Output of a DFT surrogate for possibly hypothetical materials:

crystal	method	interface dipole [eV]
VTc (111) deposited on TeO3 (11-20)	ML-r2SCAN+rVV10	-3.41
R-3c GaF3(01-12) on P-3m1 Ba3MgNb2O9(01-11)	ML-r2SCAN+rVV10	2.71
I4/mcm Fe2B(001) on P42/mnm TiO2(101)	ML-r2SCAN+rVV10	0.48
Rb2Se (111) deposited on SnO2 (101)	ML-r2SCAN+rVV10	-2.72